1. CoSi<sub>2</sub> (110) with a Ru (0001) overlayer: ML-r2SCAN+rVV10 (remark: this method failed a lab check) work of separation 4.76 J/m²
2. Ge-Se-Ga glass (38 at.% Se and 16 at.% Ga, balance Ge): ML-DFT-HSE06 (remark: a learned potential made the glass) estimated gap without tail states 1.75 eV
3. P4<sub>2</sub>/mnm IrO<sub>2</sub> (100) contact to I-42d CuInTe<sub>2</sub> (001): ML-r2SCAN+rVV10 with HSE06 band edges (remark: this method failed a lab check) electron barrier 0.66 eV
4. aluminum strontium silicon oxide glass (Al<sub>0.57</sub>Sr<sub>0.27</sub>Si<sub>0.16</sub>O<sub>1.445</sub>): an ML model of a learned potential density 3.24 g/cm³
5. (110)-oriented Co<sub>7</sub>PdPtTe surface in I-43m, no. 217: ML-RPBE adsorption energy of H by RPBE -0.34 eV
6. C4H3BrN2 in P21/c: ML-DFT-HSE06 estimated band gap 4.08 eV
7. Ni4PtIn in F-43m: ML-DFT-r2SCAN phonon-limited resistivity at 300 K 9.6 μΩ cm
8. Br<sub>2</sub>Cs<sub>2</sub>F<sub>4</sub>Si in I4/mmm, no. 139: ML-DFT-r2SCAN mean electron mass 0.49 m_e
9. amorphous Ir81Sr14Al5 oxide: ML-r2SCAN+rVV10 (remark: a learned potential made the glass) formation energy -1.56 eV/atom
10. film of Pm-3m MgAu (110) on P-4m2 CdZnTe<sub>2</sub> (100) [zincblende (110)]: ML-r2SCAN+rVV10 (remark: this method failed a lab check) work of separation 0.85 J/m²
11. aluminum magnesium silicon strontium oxide glass (Al<sub>0.46</sub>Mg<sub>0.24</sub>Si<sub>0.24</sub>Sr<sub>0.06</sub>O<sub>1.47</sub>): an ML model of a learned potential density 2.85 g/cm³
12. Te-S-Sb-P glass (32 at.% S, 5 at.% Sb and 4 at.% P, balance Te): ML-r2SCAN with HSE06's shift (remark: a learned potential made the glass; this method failed a lab check) estimated Tauc gap 0.64 eV